Machine-learning estimates, not calculations

formula; system; theory; remark; result
α-quartz SiO2; complex of an As_Si substitution and interstitial K; ML-estimated HSE06; shallow levels aren't counted; thermodynamic charge transition level (+1/0) from the valence band 3.02 eV
In2O3; Nb on In moving with a neighbouring V_In in charge state -1, bixbyite; estimated r2SCAN; -; hopping barrier for long-range diffusion 3.13 eV
bixbyite Y2O3; Te on O's site next to Zr on Y's site; ML-HSE06; shallow levels aren't counted; +3/+1 charge-state transition energy above the VBM 1.38 eV
Hf0.5Zr0.5O2 in hafnia's polar orthorhombic form, with Hf and Zr in alternate (001) planes; 1NN complex of Sc at a site normally held by Hf with Sc substituting for Zr; estimated HSE06; -; neutral complex dissociation energy 0.86 eV